ML-r2SCAN meta-GGA predicts that K2CaH4 in #139 has a Debye temperature θD from the average phonon frequency of 890 K.
ML-r2SCAN meta-GGA gives Cs2NaIn(CSb)6 in #14 a Debye temperature θD from the average phonon frequency of 580 K.
ML-r2SCAN meta-GGA predicts that NaHfRuH6 in F-43m has a Debye temperature θD from the average phonon frequency of 1579 K.
ML-r2SCAN meta-GGA gives Na5Al4Si4O16F in #5 a Debye temperature θD from the average phonon frequency of 875 K.
ML-r2SCAN meta-GGA predicts that HfZr2Sb in #82 has a Debye temperature θD from the average phonon frequency of 264 K.
ML-r²SCAN+rVV10 predicts that AlGa7PdO13 in #44 has a Debye temperature θD from the average phonon frequency of 756 K.
ML-r²SCAN+rVV10 predicts that Ba2ZnSbP in #36 has a Debye temperature θD from the average phonon frequency of 232 K.
ML-r2SCAN meta-GGA gives Cs2K4Mg3H12 in #59 a Debye temperature θD from the average phonon frequency of 985 K.
ML-r²SCAN+U predicts that Ba2CoMoO6 in #12 has a Debye temperature θD from the average phonon frequency of 578 K.
ML-r²SCAN+rVV10 predicts that Ca2ZnSbP in Cmc21 has a Debye temperature θD from the average phonon frequency of 313 K.
ML-r2SCAN meta-GGA gives BaRuO4 in I41/amd a Debye temperature θD from the average phonon frequency of 594 K.
ML-r²SCAN+rVV10 gives HfNBr in R-3m a Debye temperature θD from the average phonon frequency of 544 K.